ML estimates for real and hypothetical materials (not calculations)

With ML-HSE06, we obtain for the trigonal SrBiTaO6 (0001) surface (P-31c) (from the bulk band edges) an E_vac − E_VBM of 6.3 eV.

Calculations on tetragonal CaCuSb2 (P4/nmm) with ML-r2SCAN, quasi-harmonic to first order yield an average linear CTE at room temperature (r2SCAN) of 19 ppm/K.

With ML-r2SCAN, we obtain for a dilute Se solute in Al (Fm-3m) a solution energy referenced to the solute's elemental chemical potential of 1.0 eV.

With ML-r2SCAN, we obtain for tetragonal TiTaMo (I4mm) a predicted energy band gap of 0.0 eV.

Calculations on the hexagonal Sm3Lu (10-11) surface (P63/mmc) with ML-r2SCAN yield a workfunction of 3.1 eV.

Calculations on tetragonal Ag2ScInTe4 (I-4) with ML-r2SCAN yield a shear modulus of 9 GPa.

With ML-r2SCAN+rVV10, we obtain for two-layer NiBiP2Se6 (bulk space group 148) (remark: this method failed a lab check) an interfacial work of separation of 0.27 J/m².

With ML-r2SCAN, we obtain for the tetragonal Ti3Zn2Cd (001) surface (P4/mmm) a F adsorption energy (r2SCAN) of -2.3 eV.

With ML-r2SCAN+rVV10, we obtain for amorphous Zn66Sn27P7 oxide (remark: a learned potential made the glass) a modulus of elasticity in tension of 102 GPa.

With ML-r2SCAN, we obtain for olivine-type NaGdGeO4 (at 300 K) a kL (no isotope scattering) of 4 W/m·K.

With ML-r2SCAN+rVV10 with HSE06 band edges, we obtain for the ZnF2(110)–Co(0001) interface a Schottky barrier Φn of 1.7 eV.

With ML-r2SCAN with HSE06's shift, we obtain for amorphous Ag63Ga16Ge21 alloy (remark: a learned potential made the glass; this method failed a lab check) a predicted optical band gap (Tauc) of 1.5 eV.